Machine-learning estimates, not calculations

When strontium migration by the vacancy mechanism in SiC (space group P63mc) (4H, on Si's site, paired with a vacancy of Si, charge +2) is calculated with surrogate r2SCAN, the migration barrier is 4.72 eV.
We ran estimated HSE06 on a complex of Cu at an In site and an O atom at an interstitial site in bixbyite In2O3 (space group Ia-3) and found that its binding energy for E_F pinned at the host's own trapped hole's level is 0.76 eV.
We ran ML-HSE06 hybrid DFT on a vanadium interstitial complexed with a substitutional Sc impurity in c-Si and found that its E_b (isolated defects minus complex) for Sc(Si) (q = -1) + vanadium(i) (q = +2) → (Sc(Si)–vanadium(i)) (q = +1) is 1.36 eV.
When P(i)(+1) in HfO2 (space group Pca21) (polar orthorhombic) is calculated with ML-HSE06, the kinetic barrier to long-range diffusion is 1.19 eV.
We ran ML-estimated HSE06 on one N atom in place of a host O atom and one P atom in place of a host Al atom on neighbouring sites in alpha-Al2O3 (space group R-3c) (remark: shallow levels aren't counted) and found that its thermodynamic +5/+3 level above the valence band is 0.42 eV.
When a nearest-neighbor pair of Sr at a Ti site and Cl on the O site in rutile TiO2 is calculated with estimated HSE06, the binding energy for all-neutral constituents is 2.81 eV.
When the nearest-neighbour configuration of substitutional N on the Ge site and interstitial Li in diamond-cubic Ge (space group Fd-3m) is calculated with ML-estimated HSE06, the neutral binding energy is 1.35 eV.
When the Ga-on-Cu substitution and an extra Ni atom between lattice sites on neighbouring sites in cuprite Cu2O is calculated with ML-estimated HSE06, the binding energy of the +1 complex is 0.14 eV.
We ran ML-predicted HSE06 on a V_Ge vacancy beside a C atom occupying an O site in rutile GeO2 (remark: shallow levels aren't counted) and found that its transition level above valence band (+2/0) is 2.46 eV.
When Br substituting O and migrating via a O vacancy carrying total charge +1 in wurtzite BeO is calculated with ML-r2SCAN, the rate-limiting migration barrier is 4.86 eV.
We ran estimated HSE06 on Ge(Sn) diffusing via V(Sn) carrying total charge -4 in rutile SnO2 and found that its activation energy for migration is 2.45 eV.
When the B_Mg-C_O pair in MgO (space group Fm-3m) is calculated with ML-predicted HSE06 (remark: shallow levels aren't counted), the energy of the +7/+5 transition above the valence band top is 0.21 eV.
We ran estimated HSE06 on vacancy-mediated As diffusion in Y3Al5O12 (space group Ia-3d) (garnet, on O's site, paired with a vacancy of O, charge +1) and found that its migration barrier is 2.19 eV.
When Na(Ga) diffusing via V(Ga) carrying total charge +1 in GaSb (zinc-blende) is calculated with estimated r2SCAN, the hopping barrier for long-range diffusion is 1.64 eV.
We ran surrogate HSE06 on I on N's site next to Nb on Ga's site in wurtzite GaN (space group P63mc) (remark: shallow levels aren't counted) and found that its CBM-referenced depth of ε(+2/0) is 0.32 eV.
We ran estimated HSE06 on one Mg atom in place of a host Y atom as a nearest neighbour of Si occupying one Y site in C-type Y2O3 (remark: shallow levels aren't counted) and found that its ε(+1/0) above the valence band maximum is 1.13 eV.